Machine-learning estimates, not calculations

estimated r2SCAN predicts that molybdenum hopping between interstitial positions in θ-Al₂O₃ [C2/m] (q=+3) has a migration barrier of 1.69 eV. estimated HSE06 predicts that the titanium–tin complex (TiHf–SnHf) in HfO₂ [Pca2₁] (remark: shallow levels aren't counted) has a charge-state transition level (+1/0) referenced to the VBM of 0.53 eV. surrogate HSE06 gives the fluorine–boron complex (Fᵢ–B(Si)) in 3C-SiC [F4̄3m] a binding energy E_b (positive if bound) for neutral defects of 3.23 eV.